A fitted model's guesses for possibly hypothetical materials (not calculations)

When the (0001) Fe3As2Si surface (P-3m1) is calculated with ML-DFT (r2SCAN), the electron work function is 4.8 eV. We ran ML-r2SCAN+rVV10 on the (100) Ca4Ga2O surface (I4/mmm) and found that its electron work function is 2.8 eV.